{"formula": "WGe2 on 4H-SiC(000-1)", "xc": "ML-DFT (r2SCAN)", "interfacial energy [J m⁻²]": 2.06}